Surrogate-model predictions

Calculations on As on Sb's site next to Zr on Ga's site in zinc-blende GaSb (F-43m) with surrogate HSE yield an E$_{bind}$ (positive if bound) for As$_{\mathrm{Sb}}$[0] + Zr$_{\mathrm{Ga}}$[1+] + 2 e⁻ -> (As$_{\mathrm{Sb}}$–Zr$_{\mathrm{Ga}}$)[1-] of 0.11 eV.
Calculations on Si on Mo's site next to interstitial Li in 2H-MoS2 (P63/mmc) with surrogate HSE yield an E$_{bind}$ (positive if bound) for p-type limit, E$_{F}$ = E$_{v}$ of 0.28 eV.
With ML-HSE, we obtain for the F-C pair (F$_{\mathrm{i}}$–C$_{\mathrm{i}}$) in α-germanium an E$_{bind}$ (positive if bound) for C$_{\mathrm{i}}$[1+] + F$_{\mathrm{i}}$[1-] -> (C$_{\mathrm{i}}$–F$_{\mathrm{i}}$)[0] of 1.26 eV.
Calculations on the Fe-Li pair (Fe$_{\mathrm{i}}$–Li$_{\mathrm{In}}$) in bixbyite indium sesquioxide with ML-estimated HSE yield an E$_{bind}$ (positive if bound) for n-type limit, E$_{F}$ = E$_{c}$ of 2.08 eV.
With surrogate HSE, we obtain for Sc on Zr's site next to Se on O's site in HfZrO4 (Pc) (an ordered alloy) an E$_{bind}$ (positive if bound) for Sc$_{\mathrm{Zr}}$[1-] + Se$_{\mathrm{O}}$[0] -> (Sc$_{\mathrm{Zr}}$–Se$_{\mathrm{O}}$)[1-] of 0.2 eV.
Calculations on B on Hf's site next to Ti on Hf's site in monoclinic HfO2 (P21/c) with ML-estimated HSE yield an E$_{bind}$ (positive if bound) for B$_{\mathrm{Hf}}$[1+] + Ti$_{\mathrm{Hf}}$[0] -> (B$_{\mathrm{Hf}}$–Ti$_{\mathrm{Hf}}$)[1+] of 0.45 eV.
With estimated HSE, we obtain for the Sr-Sn pair (Sr$_{\mathrm{Zr}}$–Sn$_{\mathrm{Zr}}$) in baddeleyite (zirconium oxide) an E$_{bind}$ (positive if bound) for Sn$_{\mathrm{Zr}}$[2-] + Sr$_{\mathrm{Zr}}$[2-] -> (Sn$_{\mathrm{Zr}}$–Sr$_{\mathrm{Zr}}$)[4-] of -0.51 eV.
Calculations on the Mn-Mn pair (Mn$_{\mathrm{Ga}}$–Mn$_{\mathrm{Ga}}$) in wurtzite gallium(III) nitride (P6$_{3}$mc, #186) with surrogate HSE yield an E$_{bind}$ (positive if bound) for neutral defects of 0.56 eV.
Calculations on N on Si's site next to interstitial Si in diamond cubic Si (Fd-3m) with ML-HSE yield an E$_{bind}$ (positive if bound) for neutral defects of 3.06 eV.
With ML-HSE, we obtain for the N-Li pair (N$_{\mathrm{i}}$–Li$_{\mathrm{i}}$) in wurtzite aluminium nitride (P6$_{3}$mc, #186) an E$_{bind}$ (positive if bound) for Li$_{\mathrm{i}}$[1+] + N$_{\mathrm{i}}$[0] -> (Li$_{\mathrm{i}}$–N$_{\mathrm{i}}$)[1+] of 0.54 eV.
Calculations on the O-Cr pair (O$_{\mathrm{i}}$–Cr$_{\mathrm{i}}$) in beta-trisilicon tetranitride with estimated HSE yield an E$_{bind}$ (positive if bound) for Cr$_{\mathrm{i}}$[1+] + O$_{\mathrm{i}}$[1-] -> (Cr$_{\mathrm{i}}$–O$_{\mathrm{i}}$)[0] of 2.66 eV.
With ML-HSE, we obtain for the P-O pair (P$_{\mathrm{B}}$–O$_{\mathrm{N}}$) in h-boron nitride an E$_{bind}$ (positive if bound) for O$_{\mathrm{N}}$[1+] + P$_{\mathrm{B}}$[2+] -> (O$_{\mathrm{N}}$–P$_{\mathrm{B}}$)[3+] of -3.19 eV.
Calculations on the N-F pair (N$_{\mathrm{i}}$–F$_{\mathrm{O}}$) in α-aluminium oxide (R-3c, #167) with estimated HSE yield an E$_{bind}$ (positive if bound) for F$_{\mathrm{O}}$[1+] + N$_{\mathrm{i}}$[1+] -> (F$_{\mathrm{O}}$–N$_{\mathrm{i}}$)[2+] of -0.13 eV.
Calculations on P on As's site next to a vacancy of As in CuAu-I ordered InGaAs2 (P-4m2) (an ordered alloy) with ML-estimated HSE yield an E$_{bind}$ (positive if bound) for neutral defects of 0.12 eV.
With ML-HSE, we obtain for the Ni-Al pair (Ni$_{\mathrm{i}}$–Al$_{\mathrm{Si}}$) in 4H-carborundum an E$_{bind}$ (positive if bound) for Al$_{\mathrm{Si}}$[1-] + Ni$_{\mathrm{i}}$[0] -> (Al$_{\mathrm{Si}}$–Ni$_{\mathrm{i}}$)[1-] of 0.26 eV.
With estimated HSE, we obtain for the Na-Y pair (Na$_{\mathrm{i}}$–Y$_{\mathrm{Zn}}$) in monoclinic indium gallium zinc oxide (InGaZnO$_{4}$) (P2/m, #10) (alloy in an ordered configuration) an E$_{bind}$ (positive if bound) for n-type limit, E$_{F}$ = E$_{c}$ of -0.27 eV.